Approximate values from a learned model for real and hypothetical materials:

When Br on Te's site in Nb3Sb2Te5 (I-43m) is calculated with ML-r²SCAN with HSE06 band edges (remark: further charges may be stable), the (+1/0) CTL below the CBM is 0.0 eV.